Surrogate-model predictions

ML-r2SCAN+rVV10 run on P6/mmm AlB2(0001) on Fm-3m GeTe(110) (remark: this method failed a lab check: work of separation) finished: work of separation (WoS) = 0.8 J/m²
ML-r2SCAN+rVV10 run on GaAs (100) (F-43m)/LaOBr (001) (P4/nmm) finished: work of separation (WoS) = 0.4 J/m²